# Predictions of a model fitted to DFT for real and hypothetical materials (not calculations)

orthorhombic Hf3Sn2C3O16 (space group #71) | ML-HSE06 | R (below E_g) 0.08
orthorhombic LuNiSi2 (space group #63) | ML-r²SCAN | minimum unscreened plasma frequency 3.9 eV
rhombohedral MgNiMn3O8 (space group #166) | ML-r²SCAN | magnon bandwidth W 70 meV
monoclinic ZrCl3 (space group #15), temp. 300 K | ML-r2SCAN+U+rVV10 | coherence contribution to lattice thermal conductivity in percent 6